# Machine-learning estimates for real and hypothetical materials (not first-principles results)

Compound; Symmetry; Case; Theory; E_vac − E_F [eV]
tungsten platinum carbide (W5PtC4); No. 187; (10-11) slab; ML-r²SCAN; 4.79
Sr-Mg-Zr compound Sr3Mg14Zr2; No. 194; (10-10) slab; ML-r²SCAN; 3.16
Y14Al3ReTe10Au2; Pmm2; (100) surface; ML-r2SCAN+rVV10; 3.55
actinium cobalt silicide (AcCo2Si2); No. 14; (100) slab; ML-r²SCAN; 3.66